Estimated by a model fitted to DFT

formula  system  theory  reaction energy gain for B_C(-1) + Ge_C(0) → B_C–Ge_C(-1) [eV]
4H-SiC  single B atom replacing C adjacent to one Ge atom in place of a host C atom  ML-predicted HSE06  0.03